Estimates for ideal, clean interfaces

CaAg (010) with a TaN (112̄0) (P6̄2m) overlayer / ML-r2SCAN+rVV10 / work of separation 1.9 J/m²
LaCu₂ (101̄1) with an Ir₂Si (100) overlayer / ML-r2SCAN+rVV10 / work of separation 3.52 J/m²
Hf (0001) coating on Si-terminated Mo₃Si (110) (A15 structure) / ML-r2SCAN+rVV10 (remark: this method has passed no lab check, and failed one on pairs that react) / work of separation 4.08 J/m²
Ir (001) coating on B-terminated TaB₂ (0001) (aluminium diboride structure) / ML-r2SCAN+rVV10 (remark: this method has passed no lab check, and failed one on pairs that react) / work of separation 4.86 J/m²
Zr (0001) coating on KTaO₃ (110) (cubic perovskite structure) / ML-r2SCAN+rVV10 (remark: this method failed a lab check: a work of adhesion's change between two substrates) / work of separation 2.25 J/m²
ThO₂ (111) with a CaO₂ (001) overlayer / ML-r2SCAN+rVV10 / work of separation 0.77 J/m²
ScPO₄ (110) with a TiAl (001) overlayer / ML-r2SCAN+rVV10 (remark: this method failed a lab check: work of separation) / work of separation 1.75 J/m²
TlCl (100) with a hexagonal YSi₂ (101̄0) overlayer / ML-r2SCAN+rVV10 (remark: this method failed a lab check: work of separation) / work of separation 0.28 J/m²
LaFeO₃ (110) with a Sr₂Sn (100) overlayer / ML-r2SCAN+rVV10 / work of separation 1.98 J/m²
AlGaAs₂ (100) [zincblende (110)] with a ScPd₃ (100) overlayer / ML-r2SCAN+rVV10 (remark: this method failed a lab check: work of separation) / work of separation 2.28 J/m²
KF (100) with a NiGe (001) overlayer / ML-r2SCAN+rVV10 (remark: this method failed a lab check: work of separation) / work of separation 0.35 J/m²
YCrO₃ (110) with a FeSi₂ (010) overlayer / ML-r2SCAN+rVV10 / work of separation 1.83 J/m²